Approximate values from a learned model for known or invented materials (not simulated directly):

ML-r²SCAN+rVV10 run on LuS₂H [Cmc2₁] finished: hole mass = 0.74 m_e
ML-r²SCAN+rVV10 run on NaCsO [P3m1] finished: hole mass = 5.7 m_e
ML-r²SCAN run on RuSrF₆ [R3̄m] finished: hole mass = 17.3 m_e
ML-r²SCAN run on cesium permanganate [P2₁/c] finished: hole mass = 16.0 m_e
ML-r²SCAN+U run on Nb₇TiLa₄O₂₄ [Pmma] finished: hole mass = 6.9 m_e
ML-r²SCAN+rVV10 run on KSN2O2F5 [P21/m] finished: hole mass = 16.5 m_e
ML-r²SCAN, averaged at 300 K, over all directions run on PH₇C₆N [P1̄] finished: average hole effective mass = 4.5 m_e
ML-r²SCAN run on YSc2Ag3S6 [R32] finished: hole mass = 0.71 m_e
ML-r²SCAN+rVV10 run on LaGaTe2 [R-3m] finished: hole mass = 0.246 m_e
ML-r²SCAN run on K2Zn3F8 [C2/m] finished: hole mass = 10.0 m_e
ML-r²SCAN run on K₄SiO₃N₂H₄ [P2₁] finished: hole mass = 15.8 m_e
ML-HSE06 with spin-orbit coupling where it matters, averaged at 300 K run on Ag₇Tc₃CdCl₂₂ [Imm2], carriers: holes finished: average hole effective mass (HSE06) = 2.90 m_e
ML-r²SCAN+rVV10 run on C₁₆H₁₈BaN₁₂Co₂S₂ [P1̄] finished: hole mass = 14.7 m_e
ML-r²SCAN+U run on SrLi₆Cl₈ [Fm3̄m] finished: hole mass = 2.29 m_e
ML-r²SCAN run on SrPdSiO5 [P-1] finished: hole mass = 2.39 m_e
ML-r²SCAN+rVV10 run on Mo₂WS₆ [P6̄m2] finished: hole mass = 0.87 m_e
ML-HSE06 with spin-orbit coupling where it matters, averaged at 300 K, over all directions run on Cd₃Te₂Se [Cc] finished: average hole effective mass (HSE06) = 0.57 m_e
ML-r²SCAN+rVV10 run on C₂₀H₁₆I₂O₄S₂ [P1̄] finished: hole mass = 5.1 m_e
ML-r²SCAN run on ThLa₄BaH₃N₅ [Fmm2] finished: hole mass = 1.30 m_e
ML-r²SCAN run on NbURbO₆ [P4₂/mcm] finished: hole mass = 2.08 m_e
ML-r²SCAN run on SiVO4F [C2/m] finished: hole mass = 3.8 m_e
ML-r²SCAN run on Zr3Al3SiRh3O17 [Cc] finished: hole mass = 7.3 m_e
ML-r²SCAN+rVV10 run on Hg₂Sr₄K₃Cl₁₅ [P2₁/m] finished: hole mass = 6.4 m_e
ML-r²SCAN run on PCNH2S2 [P212121] finished: hole mass = 3.6 m_e